Machine-learning estimates, not calculations

Task: estimate the surrogate HSE06 result for a C_N substitution next to Sb in place of one Al atom in wurtzite AlN [P63mc] (remark: shallow levels aren't counted).
Answer: transition level above valence band (+2/+1) 0.18 eV